Throughout this document, values are a machine-learned model's estimates of what the named functional would produce, not calculations or measurements. Some random noise has been added.

The surrogate DFT (r2SCAN) prediction for the work of separation of Ti2N (111) coated with Cu (111), with 10.9 atoms of chromium per square nanometre at the boundary (remark: not checked against measurements) is about 3.15 J/m2.
We report the surrogate DFT (r2SCAN) relaxed separation work for the Ir (001)/VN (110) interface after the addition of 0.45 ML of nitrogen (remark: not checked against measurements) as 2.0 J/m2.
Surrogate r2SCAN+rVV10 film-substrate work of separation (including relaxation, with the impurity remaining on the surface where it is more stable) for the Sb (0001)-on-C-terminated W2C (110) interface carrying an amount of chromium equivalent to 1.88 ML (remark: this method has passed no lab check, and failed one on pairs that react): about 2.7 J/m2.
Turning to the In<sub>Ge</sub>–Ni<sub>i</sub> complex in diamond-cubic Ge (Fd-3m), the surrogate hybrid DFT (HSE06) binding energy (positive if they attract) (between neutral defects) amounts to 1.2 eV.
This section concerns palladium at an interstitial site at the junction of Mg and Si (001) (remark: an idealized interface), whose energy of segregation (dopant at the optimal interface site minus dopant in the semiconductor) in surrogate DFT (r2SCAN) is -1.9 eV.
When carbon at an interstitial site where CoSi2 meets Ge (110) (remark: an idealized interface) is treated with surrogate DFT (r2SCAN), the interfacial segregation energy is -1.4 eV.
The value we adopt for the surrogate DFT (r2SCAN) relaxed separation work (lower of the values for leaving the impurity on the film or on the substrate) of the Sn (100)/Mo2N (101) junction incorporating 7.9 atoms/nm² of chlorine (remark: not checked against measurements) is 0.2 J/m2.
Note on B on Ge's site next to interstitial Fe in zinc-blende SiGe (F-43m, an ordered alloy): binding energy (positive if they attract) (between neutral defects) with surrogate hybrid DFT (HSE06) is 1.56 eV.
Property: pairing energy (neutral pair from neutral constituents, energy released on pairing); system: a vacancy of Si next to interstitial Hf in zinc-blende SiGe (F-43m, an ordered alloy); surrogate hybrid DFT (HSE06) value: 3.04 eV.
The surrogate DFT (r2SCAN) data give the relaxed adhesion energy (work per area to split the interface, minimized over which surface keeps the impurity) for the W (110)/Y2SiO5 (-111) stack with nitrogen at a coverage of 0.64 ML between the layers (remark: not checked against measurements) as about 1.0 J/m2.
